{"compound": "Sr₃ZrO₅ (strontium zirconium oxide)", "space_group": "I4/mcm", "method": "ML-r2SCAN+rVV10", "hole effective mass [m_e]": 1.64}
{"compound": "YAl2", "space_group": "P6/mmm", "system": "(10-11) surface", "method": "ML-RPBE", "OH adsorption energy (RPBE) [eV]": -1.48}
{"compound": "Cd₂MnH₇ (cadmium manganese hydride)", "space_group": "P4₂nm", "method": "ML-r2SCAN meta-GGA", "formation energy from the elements [eV/atom]": 0.10}
{"compound": "Th₃Ag₅ intermetallic", "space_group": "P-62m", "method": "ML-r2SCAN meta-GGA", "shear modulus μ [GPa]": 26.4}
{"compound": "Ni(001) on TeO2(100) (paratellurite structure)", "method": "ML-r2SCAN+rVV10 with HSE06 band edges", "n-SBH [eV]": 2.06}
{"compound": "C₁₆H₂₀Sb₂", "space_group": "C222₁", "method": "ML-HSE06 hybrid DFT", "estimated E_g [eV]": 3.93}
{"compound": "largely disordered CdZr on amorphous SiO2", "method": "ML-r2SCAN meta-GGA", "remark": "a learned potential made the glass", "unrelaxed work of separation [J/m2]": 1.52}
{"compound": "Ga₀.₃₁₂₅In₀.₆₈₇₅As/GaSb₀.₈₇₅P₀.₁₂₅, coherently strained to (001)-oriented InP", "method": "ML-HSE06 with spin–orbit coupling", "remark": "this method failed a lab check", "VBO (In₀.₆₈₇₅Ga₀.₃₁₂₅As relative to GaP₀.₁₂₅Sb₀.₈₇₅) [eV]": -0.64}
{"compound": "strontium iodate", "space_group": "P-3", "system": "(02-21) slab", "method": "ML-r2SCAN meta-GGA", "γ_surf [J/m2]": 0.33}
{"compound": "BaCuCaS3", "space_group": "Cmcm", "method": "ML-HSE06 hybrid DFT", "estimated E_g [eV]": 0.00}
{"compound": "Si₃Ge(210) [P-4m2] [diamond structure (310)]/Te(10-10) [P3₁21] heterostructure", "method": "ML-r2SCAN+rVV10 with HSE06 band edges", "VBO (Si₃Ge relative to Te) [eV]": -0.40}
{"compound": "SrGd2O4", "space_group": "Cmcm", "system": "Sr on Gd's site", "method": "ML-r2SCAN with HSE06 band edges", "remark": "further charges may be stable", "(0/-) defect level above the top of the valence band [eV]": 0.93}
{"compound": "Rb₂₈H₂₆O", "space_group": "R3m", "system": "neutral Rb monovacancy, rubidium chemical potential at its upper limit", "method": "ML-r2SCAN+rVV10", "formation energy E_f [eV]": 1.32}
{"compound": "BiGa₃Hf₅O₁₆ (bismuth gallium hafnium oxide)", "space_group": "C2/m", "method": "ML-DD-r2SCANH with spin-orbit coupling", "estimated E_g [eV]": 4.83}
{"compound": "a-TiSiOxNy (Ti:Si = 60:40, O:N = 72:28)", "method": "ML-r2SCAN meta-GGA", "remark": "a learned potential made the glass", "form. energy [eV/atom]": -2.35}
{"compound": "BaF2", "space_group": "P42/mnm", "system": "F migration by the interstitial mechanism, charge: -1, path: the easiest", "method": "ML-r2SCAN on a learned potential's paths", "diffusion barrier [eV]": 0.33}
{"compound": "Y2GaCu8Au", "space_group": "Cmmm", "method": "ML-r2SCAN meta-GGA", "ħω_p [eV]": 5.00}
{"compound": "Li3ZnGa6FePo2", "space_group": "R-3m", "method": "ML-r2SCAN+rVV10", "formation energy from the elements [eV/atom]": -0.22}
{"compound": "GaGeTe(0001) [R-3m]/RuP₂(101) [Pnnm] heterostructure", "method": "ML-r2SCAN+rVV10 with HSE06 band edges", "VBO (GaGeTe relative to RuP₂) [eV]": 0.19}
{"compound": "CsPbRu₂O₇ (cesium lead ruthenium oxide)", "space_group": "I4mm", "method": "ML-r2SCAN meta-GGA", "formation energy from the elements [eV/atom]": -1.24}
{"compound": "Ba₃SbAs", "space_group": "Pnma", "method": "ML-r2SCAN+rVV10", "bulk modulus B_0 [GPa]": 27.2}
{"compound": "Pd₃V₂O₉(O₂)", "space_group": "C2/m", "method": "ML-r2SCAN meta-GGA", "hole effective mass [m_e]": 3.9}
{"compound": "CsBa2InO4", "space_group": "Pc", "method": "ML-r2SCAN meta-GGA", "formation energy from the elements [eV/atom]": -2.22}
{"compound": "Cs2MnSn3O8", "space_group": "R3m", "method": "ML-r2SCAN+U and HSE06", "high-frequency relative permittivity": 3.35}